Surrogate-model predictions

4H-silicon carbide [P63mc, #186], scandium dopant on a carbon site adjacent to a vanadium dopant on a silicon site / surrogate HSE06 / association energy ((Sc_C–vanadium_Si)^{-1} from Sc_C^{-1} + vanadium_Si^{0}, positive means attraction) 0.97 eV